However they are worded, all statements below give machine-learned estimates of the named method's results, not calculations or measurements. Some random noise has been added.

This section concerns nitrogen incorporated on the oxygen sublattice paired with chlorine incorporated on the oxygen sublattice (N_O–Cl_O) in rutile (titanium dioxide), whose association energy (neutral defects, positive means attraction) in estimated HSE is 2.97 eV.
What does estimated HSE give for the binding energy (positive if they attract) (between neutral defects) of a complex of H at an interstitial site and Se incorporated on the O sublattice in m-HfO₂? 0.4 eV.
The predicted pairing energy (positive = bound) for neutral defects for H on F's site next to interstitial Na in CaF2 (Fm-3m), using estimated HSE, is 4.0 eV.
Result for Na on Al's site next to interstitial F in theta-Al2O3 (C2/m), estimated HSE level, binding energy for neutral defects (isolated defects minus complex): 2.6 eV.
In this work, the E$_{bind}$ for neutral pair from neutral constituents (energy cost of separating the pair) for the Zn$_{\mathrm{Hf}}$-Ta$_{\mathrm{i}}$ associate in hafnium zirconate (HfZrO$_{4}$) (Pc, ordered mixed crystal) at the estimated HSE level is 6.8 eV.
The estimated HSE functional places the binding energy (neutral pair from neutral constituents, positive if bound) for gallium-site germanium adjacent to a vanadium interstitial in gallium(III) antimonide at about 0.4 eV.
Our estimated HSE estimate of the complex binding energy for neutral pair from neutral constituents (positive = bound) for a Sc substitutional on Zn neighboring a S interstitial defect in cubic ZnTe is 2.37 eV.
The neutral-state binding energy that estimated HSE assigns to an extra Sc atom on the monolayer paired with an adsorbed Ru atom at nearest-neighbour distance in WS$_2$ monolayer is 2.99 eV.
As for a B-on-Ge substitution complexed with a Sb-on-O substitution in tetragonal GeO2, the binding energy of the complex (neutral pair from neutral constituents, positive means attraction) with estimated HSE comes out at 3.7 eV.
The estimated HSE result for the Eb (neutral defects, energy cost of separating the pair) of a defect pair of F substituting for O and a native O interstitial in α-quartz GeO2 (P3_121) is 2.2 eV.
The defect-pair binding energy obtained with estimated HSE for the nearest-neighbour configuration of a single Se vacancy and one Pt atom adsorbed on the sheet in WSe$_2$ monolayer (remark: all defects neutral) is 3.6 eV.
Density functional theory with estimated HSE puts the binding energy E_b for neutral defects (isolated defects minus complex) for a complex of a substitutional vanadium impurity at the In site and a substitutional Si impurity at the P site in zinc-blende InP (F-43m) at 1.3 eV.
The estimated HSE functional places the binding energy (positive if they attract) (between neutral defects) for the Ta-La pair (Ta_Si–La_Si) in beta-Si₃N₄ at 4.59 eV.
Using estimated HSE, we find that the neutral-pair binding energy (positive when the pair is more stable than its separate neutral parts) for a single Au adatom adjacent to one Al atom adsorbed on the sheet in MoSe$_2$ monolayer is 2.7 eV.
If estimated HSE is used for a defect pair in MoTe$_2$ monolayer with Ag occupying one Te site next to Na occupying one Te site, the resulting neutral-pair binding energy (positive when the pair is more stable than its separate neutral parts) is 0.4 eV.
At the estimated HSE level, the pairing energy (neutral defects, positive = bound) for S on As's site next to Sb on As's site in CuAu-I ordered InGaAs2 (P-4m2, an ordered alloy) is 0.5 eV.
This section concerns a nearest-neighbor Mo_i–Ti_i pair in hexagonal lanthanum(III) oxide (P-3m1, no. 164), whose binding energy (positive if they attract) (between neutral defects) in estimated HSE is 0.88 eV.
The binding energy (neutral defects, > 0 is attractive) for P on Zn's site next to interstitial Ta in zinc-blende ZnSe (F-43m), according to estimated HSE, is about 3.87 eV.
